Machine-learning estimates, not calculations

ML-predicted r2SCAN+rVV10 predicts that V(110) in contact with Nb-ended NbB2(0001) (remark: this method has passed no lab check, and failed one on pairs that react) has a W_sep of 5.4 J/m2.

ML-predicted r2SCAN+rVV10 predicts that TiSi2(001) [Fddd]/As2Te3(100) (remark: this method failed a lab check: work of separation) has a W_sep of 0.8 J/m2.